Machine-learning estimates, not calculations

| Compound | Space group | System | Method | Result |
|---|---|---|---|---|
| wurtzite GaN | P63mc | Ag on Ga's site next to Te on N's site | ML-predicted HSE06 hybrid DFT | binding energy Eb (energy released on pairing) for Ag_Ga[1-] + Te_N[1+] -> (Ag_Ga-Te_N)[0] 1.57 eV |
| germanium | - | complex formed by a substitutional Zn dopant and a substitutional Zr dopant | surrogate HSE06 hybrid DFT | binding energy Eb (energy released on pairing) for Fermi energy at the conduction band edge 0.02 eV |
| gallium antimonide | - | complex formed by a missing Sb atom and an interstitial Mn atom | estimated HSE06 hybrid DFT | binding energy Eb (energy released on pairing) for v_Sb[1-] + Mn_i[1+] -> (v_Sb-Mn_i)[0] 1.67 eV |
| 4H-SiC | P63mc | F on Si's site next to Sn on Si's site | ML-estimated HSE06 hybrid DFT | binding energy Eb (energy released on pairing) for F_Si[1+] + Sn_Si[0] -> (F_Si-Sn_Si)[1+] 0.58 eV |
| zinc(II) selenide | - | complex formed by an interstitial F atom and an interstitial Na atom | ML-predicted HSE06 hybrid DFT | binding energy Eb (energy released on pairing) for F_i[1-] + Na_i[1+] -> (F_i-Na_i)[0] 0.62 eV |
| indium(III) phosphide | - | complex formed by C incorporated on the P sublattice and Ga incorporated on the P sublattice | ML-estimated HSE06 hybrid DFT | binding energy Eb (energy released on pairing) for C_P[1-] + Ga_P[0] -> (C_P-Ga_P)[1-] 0.36 eV |
| diamond cubic Si | Fd-3m | Re on Si's site next to interstitial Be | surrogate HSE06 hybrid DFT | binding energy Eb (energy released on pairing) for Re_Si[1+] + Be_i[0] -> (Re_Si-Be_i)[1+] 0.82 eV |
| zinc(II) oxide | - | complex formed by Cu incorporated on the Zn sublattice and Y incorporated on the Zn sublattice | ML-HSE06 hybrid DFT | binding energy Eb (energy released on pairing) for Cu_Zn[0] + Y_Zn[1+] -> (Cu_Zn-Y_Zn)[1+] 0.11 eV |
| monoclinic hafnium dioxide | P2_1/c | complex formed by B incorporated on the Hf sublattice and W incorporated on the Hf sublattice | ML-predicted HSE06 hybrid DFT | binding energy Eb (energy released on pairing) for B_Hf[1-] + W_Hf[1-] -> (B_Hf-W_Hf)[2-] 0.18 eV |
| 2H-tungsten disulphide | P6_3/mmc | complex formed by C incorporated on the S sublattice and Si incorporated on the W sublattice | estimated HSE06 hybrid DFT | binding energy Eb (energy released on pairing) for C_S[1-] + Si_W[1-] -> (C_S-Si_W)[2-] 0.12 eV |
| h-BN | P63/mmc | Ge on B's site next to Si on B's site | ML-predicted HSE06 hybrid DFT | binding energy Eb (energy released on pairing) for Ge_B[1+] + Si_B[1+] -> (Ge_B-Si_B)[2+] -0.81 eV |
| monoclinic zirconium oxide | P2_1/c | complex formed by Ga incorporated on the Zr sublattice and Na incorporated on the Zr sublattice | ML-estimated HSE06 hybrid DFT | binding energy Eb (energy released on pairing) for Ga_Zr[1-] + Na_Zr[3-] -> (Ga_Zr-Na_Zr)[4-] -0.18 eV |
| Si2N2O | Cmc21 | F on O's site next to Fe on Si's site | ML-estimated HSE06 hybrid DFT | binding energy Eb (energy released on pairing) for neutral defects 5.02 eV |
| C | Fd-3m | Be on C's site next to Be on C's site | surrogate HSE06 hybrid DFT | binding energy Eb (energy released on pairing) for neutral defects 4.23 eV |
| InGaZnO4 | P2/m | Be on Zn's site next to Ga on In's site, an ordered alloy | ML-predicted HSE06 hybrid DFT | binding energy Eb (energy released on pairing) for Be_Zn[0] + Ga_In[0] -> (Be_Zn-Ga_In)[0] -0.02 eV |
| ordered Hf0.5Zr0.5O2 | Pc | complex formed by Li incorporated on the Zr sublattice and Sr incorporated on the Hf sublattice, an ordered alloy | surrogate HSE06 hybrid DFT | binding energy Eb (energy released on pairing) for neutral defects 1.65 eV |
| aluminum nitride | - | complex formed by Br incorporated on the N sublattice and C incorporated on the Al sublattice | ML-predicted HSE06 hybrid DFT | binding energy Eb (energy released on pairing) for Fermi energy at mid-gap 0.7 eV |
| corundum (aluminium oxide) | - | complex formed by Mn incorporated on the Al sublattice and an interstitial vanadium atom | surrogate HSE06 hybrid DFT | binding energy Eb (energy released on pairing) for Mn_Al[1-] + vanadium_i[0] -> (Mn_Al-vanadium_i)[1-] 1.45 eV |
| zinc-blende GaAs | F-43m | interstitial Li next to interstitial N | estimated HSE06 hybrid DFT | binding energy Eb (energy released on pairing) for Li_i[1+] + N_i[0] -> (Li_i-N_i)[1+] 0.38 eV |
| 2H-tungsten diselenide | P6_3/mmc | complex formed by F incorporated on the Se sublattice and K incorporated on the W sublattice | surrogate HSE06 hybrid DFT | binding energy Eb (energy released on pairing) for F_Se[0] + K_W[2-] -> (F_Se-K_W)[2-] 2.73 eV |
| low quartz (silicon dioxide) | - | complex formed by an interstitial Cu atom and a native O interstitial | estimated HSE06 hybrid DFT | binding energy Eb (energy released on pairing) for Cu_i[2+] + O_i[0] -> (Cu_i-O_i)[2+] 0.51 eV |
| ceria (CeO2) | Fm-3m | Na on Ce's site next to interstitial F | estimated HSE06 hybrid DFT | binding energy Eb (energy released on pairing) for Na_Ce[1-] + F_i[0] -> (Na_Ce-F_i)[1-] 1.31 eV |
| cubic yttrium(III) oxide | Ia-3 | complex formed by an interstitial Cl atom and a native O interstitial | ML-predicted HSE06 hybrid DFT | binding energy Eb (energy released on pairing) for neutral defects 0.78 eV |
| anatase titania | I4_1/amd | complex formed by La incorporated on the Ti sublattice and an interstitial Na atom | ML-HSE06 hybrid DFT | binding energy Eb (energy released on pairing) for La_Ti[1+] + Na_i[1+] -> (La_Ti-Na_i)[2+] 0.02 eV |